All values below are estimates from a machine-learned model of what the named method would give, not calculations or measurements. Some random noise has been added.

The relaxed separation work (lower of the values for leaving the impurity on the film or on the substrate) that ML-predicted r2SCAN assigns to Cd(0001) bonded to HfO2(110) (polar orthorhombic hafnia type) with 6.2 atoms of F per square nanometre in between (remark: not checked against measurements) is 1.73 J m-2.
The table lists the ML-predicted r2SCAN segregation energy (energy change on moving the dopant from inside the semiconductor to its most stable interface site) for an extra W atom between lattice sites at the Si(100) face beneath a layer of Bi (arsenic type) (remark: an idealized interface) as -0.3 eV.
In ML-predicted HSE06, the Eb (energy cost of separating the pair) for neutral pair from neutral constituents associated with Re on Si's site next to interstitial Nb in zinc-blende SiGe (F-43m, an ordered alloy) is 2.2 eV.
Within the ML-predicted HSE06 approximation, the pair binding energy (positive if bound) for neutral pair from neutral constituents for a silicon–chromium defect pair (Si_{Ge}–Cr_{i}) in rutile GeO2 takes the value 0.58 eV.
